Machine-learning estimates, not calculations

α-Al₂O₃, defect pair of a N-on-O substitution and a Na-on-Al substitution (NO–NaAl) / estimated HSE06 / complex binding energy (positive if bound) for N_O• + Na_Al× -> (N_O-Na_Al)•: 3.42 eV
HfZrO4 (Pc), Sc on Zr's site next to interstitial O, an ordered alloy / ML-HSE06 / complex binding energy (positive if bound) for neutral defects: 0.64 eV
zincblende AsB, Sb interstitial migration, singly negative / ML-estimated r²SCAN / migration barrier: 1.65 eV
wurtzite BeO (P63mc), La on Be's site next to La on Be's site / ML-estimated HSE06 / complex binding energy (positive if bound) for La_Be• + La_Be• -> (La_Be-La_Be)••: -0.39 eV
rutile (O₂Ti), defect pair of a Te-on-O substitution and an Y-on-Ti substitution (TeO–YTi) / surrogate HSE06 / complex binding energy (positive if bound) for Te_O•••••• + Y_Ti′ -> (Te_O-Y_Ti)•••••: 0.61 eV
4H-CSi, defect pair of a Mg-on-Si substitution and N at an interstitial site (Mg_Si–Nᵢ) / ML-estimated HSE06 / complex binding energy (positive if bound) for Fermi energy at the valence band edge: 1.56 eV
tungstenite (S₂W) (P6₃/mmc), defect pair of a Ca-on-W substitution and a F-on-S substitution (CaW–FS) / ML-HSE06 (remark: shallow levels aren't counted) / (0/1−) acceptor level below the conduction band: 1.24 eV
wurtzite GaN, defect pair of a B-on-Ga substitution and a Te-on-N substitution (BGa–TeN) / ML-predicted HSE06 / complex binding energy (positive if bound) for B_Ga• + Te_N•• -> (B_Ga-Te_N)•••: 1.41 eV
bixbyite O₃Y₂, P interstitial migration, singly negative / ML-estimated r²SCAN / migration barrier: 1.46 eV
diamond cubic Si (Fd-3m), defect pair of Fe at an interstitial site and vanadium at an interstitial site / ML-estimated HSE06 / complex binding energy (positive if bound) for neutral defects: 0.74 eV
rutile O₂Sn, vacancy-mediated Mn diffusion on the Sn sublattice, singly negative / ML-predicted HSE06 / migration barrier: 3.38 eV
beta-N₄Si₃ (P6₃/m), defect pair of an I-on-N substitution and a S-on-N substitution (IN–SN) / ML-estimated HSE06 (remark: shallow levels aren't counted) / (1+/1−) transition level above the valence band: 4.3 eV
h-BN, defect pair of a F-on-N substitution and a Mg-on-B substitution (FN–MgB) / estimated HSE06 / complex binding energy (positive if bound) for F_N• + Mg_B′ -> (F_N-Mg_B)×: 3.75 eV
wurtzite ZnO (P63mc), Cl on O's site next to K on Zn's site / ML-HSE06 / complex binding energy (positive if bound) for Cl_O• + K_Zn′ -> (Cl_O-K_Zn)×: 0.67 eV
rhombohedral FOY, vacancy-mediated La diffusion on the Y sublattice, triply negative / ML-estimated r²SCAN / migration barrier: 3.12 eV
C (Fd-3m), As on C's site next to interstitial Ni / ML-predicted HSE06 / complex binding energy (positive if bound) for neutral defects: 2.64 eV
sinoite (N₂OSi₂), defect pair of an As-on-O substitution and a C-on-N substitution (AsO–CN) / ML-predicted HSE06 (remark: shallow levels aren't counted) / (1+/0) donor level above the valence band: 1.53 eV
α-Ge, defect pair of a Pt substitutional and vanadium at an interstitial site / estimated HSE06 / complex binding energy (positive if bound) for Pt_Ge′ + vanadiumᵢ• -> (Pt_Ge-vanadiumᵢ)×: 1.28 eV
cubic O₃Sc₂, defect pair of a C-on-Sc substitution and a N-on-O substitution (CSc–NO) / surrogate HSE06 / complex binding energy (positive if bound) for C_Sc• + N_O• -> (C_Sc-N_O)••: 1.79 eV
rocksalt CTi, vacancy-mediated La diffusion on the C sublattice / ML-r²SCAN / migration barrier: 5.28 eV
β-Ga₂O₃ (C2/m), defect pair of a Ni-on-Ga substitution and interstitial Ga (Ni_Ga–Gaᵢ) / ML-HSE06 / complex binding energy (positive if bound) for Fermi energy at mid-gap: 2.04 eV
monoclinic O₂Zr, defect pair of an In-on-Zr substitution and a N-on-O substitution (InZr–NO) / ML-HSE06 (remark: shallow levels aren't counted) / (6+/4+) transition level below the conduction band: 4.88 eV
rhombohedral AlLaO₃, defect pair of a Be-on-La substitution and an Y-on-Al substitution (BeLa–YAl) / ML-estimated HSE06 / complex binding energy (positive if bound) for Fermi energy at mid-gap: 0.67 eV
2H-MoS₂ (P6₃/mmc), defect pair of a Ga-on-Mo substitution and a Mg-on-Mo substitution (GaMo–MgMo) / ML-predicted HSE06 (remark: shallow levels aren't counted) / (2−/3−) triple acceptor level above the valence band: 1.09 eV
bixbyite In₂O₃ (Ia-3), defect pair of a S-on-O substitution and an Y-on-In substitution (SO–YIn) / ML-HSE06 / complex binding energy (positive if bound) for S_O× + Y_In× -> (S_O-Y_In)×: -0.21 eV
alpha-quartz SiO2 (P3221), Al on Si's site next to interstitial Li / surrogate HSE06 / complex binding energy (positive if bound) for Al_Si′ + Liᵢ′ -> (Al_Si-Liᵢ)′′: -0.27 eV
O₄SiZr (I4₁/amd), defect pair of a P-on-Si substitution and Mn at an interstitial site (P_Si–Mnᵢ) / estimated HSE06 / complex binding energy (positive if bound) for P_Si• + Mnᵢ•• -> (P_Si-Mnᵢ)•••: -0.62 eV
monoclinic HfO₂, Ti interstitial migration, singly positive / ML-predicted r²SCAN / migration barrier: 2.91 eV
wurtzite AlN (P63mc), Be on Al's site next to Nb on Al's site / ML-estimated HSE06 / complex binding energy (positive if bound) for neutral defects: 3.59 eV
cubic InP (F-43m), defect pair of a Cl-on-P substitution and a Hf-on-In substitution (ClP–HfIn) / ML-HSE06 (remark: shallow levels aren't counted) / (3+/1+) transition level above the valence band: 0.65 eV
zinc-blende SiGe (F-43m), P on Si's site next to interstitial Fe, an ordered alloy / ML-estimated HSE06 / complex binding energy (positive if bound) for neutral defects: 0.04 eV
zincblende SeZn (F-43m), defect pair of an In-on-Zn substitution and a Zr-on-Zn substitution (InZn–ZrZn) / estimated HSE06 / complex binding energy (positive if bound) for In_Zn• + Zr_Zn• -> (In_Zn-Zr_Zn)••: -0.25 eV